Machine-learning estimates, not calculations

{"formula": "Bi2OS2(001) (P4/nmm)/CuInS2(110) (I-42d) interface", "xc": "ML-predicted r²SCAN+rVV10", "work of separation [J m-2]": 0.39}
{"formula": "PbS(110) (Fm-3m)/Cs2TeCl6(110) (Fm-3m) interface", "xc": "ML-predicted r²SCAN+rVV10", "work of separation [J m-2]": 0.28}
{"formula": "Fm-3m VN(100) on P3121 BaZnO2(01-12)", "xc": "ML-predicted r²SCAN+rVV10", "remark": "this method failed a lab check: work of separation", "work of separation [J m-2]": 1.36}
{"formula": "NiMnSb(100) (F-43m)/Rb2P3(111) (Fmmm) interface", "xc": "ML-predicted r²SCAN+rVV10", "remark": "this method failed a lab check: work of separation", "work of separation [J m-2]": 1.49}
{"formula": "IrSi(011) (Pnma)/LiBr(100) (Fm-3m) interface", "xc": "ML-predicted r²SCAN+rVV10", "remark": "this method failed a lab check: work of separation", "work of separation [J m-2]": 0.37}
{"formula": "TiN(001)/MoN-terminated δ-MoN-type MoN(11−20) stack", "xc": "ML-predicted r²SCAN+rVV10", "remark": "this method has passed no lab check, and failed one on pairs that react", "work of separation [J m-2]": 3.25}
{"formula": "As2Te3(001) (C2/m)/BaMg2Bi2(10-11) (P-3m1) interface", "xc": "ML-predicted r²SCAN+rVV10", "work of separation [J m-2]": 0.46}
{"formula": "ScAs(100) (Fm-3m)/ZrO2(001) (P42/nmc) interface", "xc": "ML-predicted r²SCAN+rVV10", "remark": "this method failed a lab check: work of separation", "work of separation [J m-2]": 1.2}
{"formula": "Pnma SrZrO3(101) on Fm-3m CaSe(100)", "xc": "ML-predicted r²SCAN+rVV10", "work of separation [J m-2]": 1.4}
{"formula": "Ti2C(111) (Fd-3m)/Ac(111) (Fm-3m) interface", "xc": "ML-predicted r²SCAN+rVV10", "work of separation [J m-2]": 2.62}
{"formula": "I-42m Cu2CdSnS4(001) on R-3c LaAlO3(01-12)", "xc": "ML-predicted r²SCAN+rVV10", "work of separation [J m-2]": 1.22}
{"formula": "LiPd(10-10) (P-6m2)/RuAs2(010) (Pnnm) interface", "xc": "ML-predicted r²SCAN+rVV10", "remark": "this method failed a lab check: work of separation", "work of separation [J m-2]": 2.46}
{"formula": "CaO2(001) (I4/mmm)/CeO2(110) (Fm-3m) interface", "xc": "ML-predicted r²SCAN+rVV10", "work of separation [J m-2]": 0.83}
{"formula": "Ir3Si(001) (I4/mcm)/RhTe(10-10) (P63/mmc) interface", "xc": "ML-predicted r²SCAN+rVV10", "work of separation [J m-2]": 2.39}
{"formula": "R-3m Bi(01-12) on Pm-3m ScAl3(111)", "xc": "ML-predicted r²SCAN+rVV10", "work of separation [J m-2]": 1.35}
{"formula": "GdScO3(001) (Pnma)/CaSnF6(01-12) (R-3) interface", "xc": "ML-predicted r²SCAN+rVV10", "work of separation [J m-2]": 1.54}
{"formula": "VH2(111) (Fm-3m)/Pd4Se(100) (P-421c) interface", "xc": "ML-predicted r²SCAN+rVV10", "work of separation [J m-2]": 3.03}
{"formula": "Ni2Si(100) (Pnma)/Ca(110) (Fm-3m) interface", "xc": "ML-predicted r²SCAN+rVV10", "work of separation [J m-2]": 2.72}
{"formula": "P42/mnm CoGa3(001) on P4/nmm TaMoN(001)", "xc": "ML-predicted r²SCAN+rVV10", "work of separation [J m-2]": 1.9}
{"formula": "La(111) (Fm-3m)/MgPd(110) (Pm-3m) interface", "xc": "ML-predicted r²SCAN+rVV10", "work of separation [J m-2]": 2.1}
{"formula": "Cu3Al(100) (Pmmn)/W(111) (Im-3m) interface", "xc": "ML-predicted r²SCAN+rVV10", "work of separation [J m-2]": 3.78}
{"formula": "CuI(110) (F-43m)/FeSi(100) (P213) interface", "xc": "ML-predicted r²SCAN+rVV10", "work of separation [J m-2]": 1.17}
{"formula": "MoB(001) (I41/amd)/MoTe2(001) (P21/m) interface", "xc": "ML-predicted r²SCAN+rVV10", "work of separation [J m-2]": 1.19}
{"formula": "Co2Si(101) (Pnma)/RuB2(100) (Pmmn) interface", "xc": "ML-predicted r²SCAN+rVV10", "work of separation [J m-2]": 4.6}
{"formula": "YCu5(0001) (P6/mmm)/MoC(10-11) (P-6m2) interface", "xc": "ML-predicted r²SCAN+rVV10", "work of separation [J m-2]": 3.24}
{"formula": "P21/c HfO2(10-1) on Ibam Ba2ZnAs2(110)", "xc": "ML-predicted r²SCAN+rVV10", "work of separation [J m-2]": 0.89}
{"formula": "Ir(100) (Fm-3m)/MoO3(100) (Pnma) interface", "xc": "ML-predicted r²SCAN+rVV10", "remark": "this method failed a lab check: work of separation", "work of separation [J m-2]": 1.29}
{"formula": "OsAl2(101) (I4/mmm)/BaNb2O6(001) (C2221) interface", "xc": "ML-predicted r²SCAN+rVV10", "work of separation [J m-2]": 2.02}
{"formula": "WN(0001) (P-6m2)/Pd3Sn(111) (Pm-3m) interface", "xc": "ML-predicted r²SCAN+rVV10", "work of separation [J m-2]": 4.77}
{"formula": "Co(111) (Fm-3m)/K2O(111) (Fm-3m) interface", "xc": "ML-predicted r²SCAN+rVV10", "remark": "this method failed a lab check: work of separation", "work of separation [J m-2]": 0.67}
{"formula": "CaCd2As2(0001) (P-3m1)/CaPdF6(11-20) (R-3) interface", "xc": "ML-predicted r²SCAN+rVV10", "work of separation [J m-2]": 1.39}
{"formula": "La2O3(0001) (P-3m1)/CdCl2(0001) (R-3m) interface", "xc": "ML-predicted r²SCAN+rVV10", "work of separation [J m-2]": 0.37}